Learned estimates of DFT results for materials that may not exist

ML-r2SCAN+rVV10 run on glassy (ZrO2)0.93(La2O3)0.053(Ta2O5)0.016 (remark: a learned potential made the glass) finished: formation energy = -3.67 eV/atom
ML-r2SCAN+rVV10 run on glassy As57Te43 (at.%) (remark: a learned potential made the glass) finished: formation energy = 0.13 eV/atom
ML-r2SCAN+rVV10 run on glassy Hf28As24Te14Se34 (at.%) (remark: a learned potential made the glass) finished: formation energy = -0.85 eV/atom
ML-r2SCAN+rVV10 run on glassy Zr0.95La0.05O0.79N0.79 (remark: a learned potential made the glass) finished: formation energy = -2.63 eV/atom
ML-r2SCAN+rVV10 run on glassy (La2O3)0.346(B2O3)0.158(SrO)0.256(TiO2)0.241 (remark: a learned potential made the glass) finished: formation energy = -3.42 eV/atom
ML-r2SCAN+rVV10 run on glassy (B2O3)0.386(WO3)0.314(TiO2)0.257(Bi2O3)0.043 (remark: a learned potential made the glass) finished: formation energy = -2.49 eV/atom
ML-r2SCAN+rVV10 run on amorphous Si50W34Ge16 oxide (remark: a learned potential made the glass) finished: formation energy = -2.44 eV/atom
ML-r2SCAN+rVV10 run on glassy (SnO2)0.649(Al2O3)0.162(In2O3)0.128(Ga2O3)0.061 (remark: a learned potential made the glass) finished: formation energy = -2.09 eV/atom
ML-r2SCAN+rVV10 run on amorphous Hf77Ta15La8 oxide (remark: a learned potential made the glass) finished: formation energy = -3.65 eV/atom
ML-r2SCAN+rVV10 run on glassy Si75H13N12 (2.304 g/cc) (remark: a learned potential made the glass) finished: formation energy = 0.02 eV/atom
ML-r2SCAN+rVV10 run on glassy In45Te31Se24 (at.%) (remark: a learned potential made the glass) finished: formation energy = -0.39 eV/atom
ML-r2SCAN+rVV10 run on amorphous Te78Sn13Sb9 oxide (remark: a learned potential made the glass) finished: formation energy = -1.22 eV/atom
ML-r2SCAN+rVV10 run on amorphous C69Si20H11 at 2.117 g/cm³ (remark: a learned potential made the glass) finished: formation energy = 0.44 eV/atom
ML-r2SCAN+rVV10 run on glassy Al8B32C50N10 (at.%, 3.048 g/cc) (remark: a learned potential made the glass) finished: formation energy = 0.20 eV/atom
ML-r2SCAN+rVV10 run on glassy (ZnO)0.811(SnO2)0.137(Ta2O5)0.053 (remark: a learned potential made the glass) finished: formation energy = -1.82 eV/atom
ML-r2SCAN+rVV10 run on glassy (SiO2)0.685(Li2O)0.124(GeO2)0.191 (remark: a learned potential made the glass) finished: formation energy = -2.66 eV/atom